Machine-learning estimates, not calculations

1. α-Al2O3, interstitial Ge atom with charge +2: ML-predicted HSE06 migration enthalpy 2.46 eV
2. monoclinic ZrO2, C_i-Li_i complex: ML-estimated HSE06 (remark: shallow levels aren't counted) location of ε(+1/-1) above the valence band edge 3.3 eV
3. diamond-cubic Ge, Al on Ge's site next to interstitial N: ML-HSE06 equilibrium binding energy at mid-gap 0.95 eV
4. InGaAs2 (space group P-4m2), Si migration by the interstitial mechanism, ordered zinc-blende, charge 0: estimated r2SCAN migration barrier 0.66 eV